Approximate values: calculated results with some random noise added.

Density functional theory with approximate HSE06 + spin-orbit coupling puts the ΔEc (second layer relative to the first layer) for Cd0.625Mg0.375Se/Hg0.625Zn0.375S0.1875Se0.625Te0.1875 on InP(001) at about -0.8 eV.
Property: ΔEc (second layer relative to the first layer); system: the β-Al1.5In0.25Ga0.25O3/β-(Al0.375Ga0.625)2O3 heterojunction on a (001) β-Al0.75Ga1.25O3 substrate; approximate dielectric-dependent hybrid + spin-orbit coupling value: about -0.24 eV.
[approximate dielectric-dependent hybrid + spin-orbit coupling] The ΔEc (second layer relative to the first layer) for the La0.5Bi0.5ScO3/K0.5Na0.5NbO3 heterojunction on a (001) KTaO3 substrate (remark: this method failed a lab check: barrier for electrons) is -1.56 eV.
For the AlSb/InAs heterojunction on a (001) InAs substrate, approximate HSE06 + spin-orbit coupling gives the ΔEc (second layer relative to the first layer) as about -1.2 eV.
For a system consisting of Hg0.3125Mg0.6875Se/InAs0.625P0.375 on InP(110) (remark: this method failed a lab check: barrier for electrons), the approximate HSE06 + spin-orbit coupling ΔEc (second layer relative to the first layer) is about -0.10 eV.
As for the In0.5625Ga0.4375As0.75Sb0.25/AlAsSb (Sb fraction 0.9375) heterojunction on a (001) InAs substrate, the ΔEc (second layer relative to the first layer) with approximate HSE06 + spin-orbit coupling comes out at about 1.1 eV.
The value we adopt for the approximate HSE06 + spin-orbit coupling ΔEc (second layer relative to the first layer) of the Al0.125Ga0.875As0.5625P0.4375/In0.625Ga0.375As0.25P0.75 heterojunction on a (001) GaAs substrate is -0.70 eV.
Approximate HSE06 + spin-orbit coupling | the InAs/InGaAs (In fraction 0.6875) heterojunction on a (001) InAs substrate | ΔEc (second layer relative to the first layer) | 0.14 eV
Property: ΔEc (second layer relative to the first layer); system: the ZnSeTe (Te fraction 0.625)/ZnMgSe (Zn fraction 0.4375) heterojunction on a (001) InP substrate; approximate HSE06 + spin-orbit coupling value: about -0.24 eV.
Within the approximate HSE06 + spin-orbit coupling approximation, the ΔEc (second layer relative to the first layer) for the GeSn (Sn fraction 0.03125)/In0.4375Al0.5625As0.375P0.625 heterojunction on a (110) Ge substrate (remark: this method failed a lab check: barrier for electrons) takes the value about -0.03 eV.
For the PbHfO3/SrSnO3 heterojunction on a (001) PrScO3 substrate (remark: this method failed a lab check: barrier for electrons), approximate dielectric-dependent hybrid + spin-orbit coupling gives the ΔEc (second layer relative to the first layer) as -0.19 eV.
Approximate HSE06 + spin-orbit coupling ΔEc (second layer relative to the first layer) for the CdTe/HgMgTe (Hg fraction 0.5) heterojunction on a (001) CdTe substrate: -0.45 eV.
Within the approximate dielectric-dependent hybrid + spin-orbit coupling approximation, the ΔEc (second layer relative to the first layer) for KTaO3/KTa0.75Nb0.25O3 on KTaO3(001) (remark: this method failed a lab check: barrier for electrons) takes the value about -0.45 eV.
As for the InAlAs (In fraction 0.0625)/In0.5625Ga0.4375As0.625P0.375 heterojunction on a (001) In0.0625Al0.9375As substrate, the ΔEc (second layer relative to the first layer) with approximate HSE06 + spin-orbit coupling comes out at about -0.4 eV.
In the case of the AlGaN (Al fraction 0.4375)/InAlN (In fraction 0.0625) heterojunction on a (0001) AlN substrate, the ΔEc (second layer relative to the first layer) from approximate HSE06 + spin-orbit coupling is 0.6 eV.
With the approximate dielectric-dependent hybrid + spin-orbit coupling functional, the ΔEc (second layer relative to the first layer) for KTa0.75Sb0.25O3/Sr0.5Ca0.5SnO3 on SrTiO3(001) (remark: this method failed a lab check: barrier for electrons) works out to 0.9 eV.
In approximate HSE06 + spin-orbit coupling, the ΔEc (second layer relative to the first layer) associated with the InGaP (In fraction 0.8125)/InGaAs (In fraction 0.5) heterojunction on a (110) InP substrate is -0.18 eV.
Turning to the ZnSeTe (Te fraction 0.125)/Zn0.6875Mg0.3125S0.4375Se0.5625 heterojunction on a (001) GaAs substrate, the approximate HSE06 + spin-orbit coupling ΔEc (second layer relative to the first layer) amounts to 0.5 eV.
